Calculated results with some random noise added

Compound, Symmetry, System, Functional, Remark, Result
alpha-alumina, -, F on the O site complexed with a H interstitial defect, approximate HSE06 hybrid DFT, -, binding energy Eb for (F(O)-H(i))^{••} formed from F(O)^{•} + H(i)^{•} (isolated defects minus complex) -0.13 eV
α-quartz SiO2, P3221, C on Si's site next to P on Si's site, approximate HSE06 hybrid DFT, -, binding energy Eb for Fermi energy at mid-gap (isolated defects minus complex) 0.2 eV
monoclinic hafnium oxide, P21/c, La on the Hf site complexed with Mg on the Hf site, approximate HSE06 hybrid DFT, the host may rearrange around La_Hf–Mg_Hf(0), binding energy Eb for neutral pair from neutral constituents (isolated defects minus complex) 0.68 eV
hexagonal boron nitride, -, B antisite on the N site complexed with a B antisite on the N site, approximate HSE06 hybrid DFT, B_N(+1) may not be converged, binding energy Eb for (B(N)-B(N))^{•} formed from B(N)^{×} + B(N)^{•} (isolated defects minus complex) 3.3 eV
bixbyite indium oxide, -, F on the O site complexed with F on the O site, approximate HSE06 hybrid DFT, -, binding energy Eb for neutral pair from neutral constituents (isolated defects minus complex) -0.44 eV
monoclinic zirconia, -, Ta on the Zr site complexed with a H interstitial defect, approximate HSE06 hybrid DFT, -, binding energy Eb for (Ta(Zr)-H(i))′ formed from Ta(Zr)^{×} + H(i)′ (isolated defects minus complex) 0.25 eV
zinc-blende AlAs, F-43m, Si on Al's site next to Si on Al's site, approximate HSE06 hybrid DFT, -, binding energy Eb for neutral pair from neutral constituents (isolated defects minus complex) 0.31 eV
beta-Ga2O3, C2/m, S on O's site next to Si on Ga's site, approximate HSE06 hybrid DFT, S_O–Si_Ga(+7) may not be converged; the host may rearrange around S_O–Si_Ga(+7); S_O(+4) may not be converged; the host may rearrange around S_O(+4), binding energy Eb for (S(O)-Si(Ga))^{•••••••} formed from S(O)^{••••} + Si(Ga)^{•} + 2 h⁺ (isolated defects minus complex) -1.01 eV
anatase (titanium dioxide), -, Al on the Ti site complexed with F on the O site, approximate HSE06 hybrid DFT, -, binding energy Eb for (Al(Ti)-F(O))^{•} formed from Al(Ti)^{×} + F(O)^{•} (isolated defects minus complex) 0.28 eV
cubic Y2O3, Ia-3, Si on Y's site next to a vacancy of Y, approximate HSE06 hybrid DFT, the host may rearrange around Si_Y–v_Y(-4); Si_Y–v_Y(-4) may not be converged, binding energy Eb for (Si(Y)-V(Y))′′′′ formed from Si(Y)′ + V(Y)′′′ (isolated defects minus complex) 0.51 eV
wurtzite gallium nitride, -, C on the Ga site complexed with a F interstitial defect, approximate HSE06 hybrid DFT, C_Ga–F_i(+2) can rearrange into a lower defect; C_Ga–F_i can rearrange into a lower defect; F_i can rearrange into a lower defect, binding energy Eb for (C(Ga)-F(i))^{••} formed from C(Ga)^{•} + F(i)^{•} (isolated defects minus complex) 1.12 eV
4H-silicon carbide, -, Mg on the Si site complexed with Mg on the Si site, approximate HSE06 hybrid DFT, Mg_Si–Mg_Si(-4) may not be converged; Mg_Si–Mg_Si can rearrange into a lower defect, binding energy Eb for Fermi energy at the conduction band edge (isolated defects minus complex) -1.87 eV